Estimates, from a fitted model

# ML-estimated characteristic Debye temperature [K]; ML-estimated incompressibility [GPa]; ML-estimated atomic volume [Å³]; ML-estimated Youngs modulus [GPa]; ML-estimated modulus of rigidity [gigapascals]
Co4LuP2 = 420, 182, 12.51, 230, 90
Ho0.9Fe6Pb1.8Sn4.2 = 295, 96, 17.75, 130, 52
Ir7Cu2Al16Ti12 = 432, 158, 15.16, 220, 80
Lu0.89Sc0.11MnSi = 345, 112, 17.52, 160, 67
Ca1.2Sm2.8Bi3 = 183, 49.9, 32.0, 70, 29
ScSiRh = 429, 156, 15.78, 210, 80
La0.99Al0.01Zn0.6Sb2 = 243, 65, 27.9, 80, 32
Ho2Ni6Sb8Sc3 = 324, 102, 19.54, 140, 54
GdI2.58Br0.42 = 122, 16.9, 40.1, 23, 9
Eu0.4Ba0.6Mg2As2 = 289, 43.9, 25.9, 79, 34
R-3m SmKTe2 = 182, 28.6, 36.2, 43, 18
MnGeFe = 378, 102, 12.98, 150, 55
Cr2GeN = 486, 172, 11.40, 210, 80
Li0.51Ag0.49F = 282, 64, 11.87, 48, 19
NaPSe2 = 197, 21.4, 25.0, 29, 11
Ti0.2Zr0.8Te2 = 185, 28.8, 29.1, 47, 19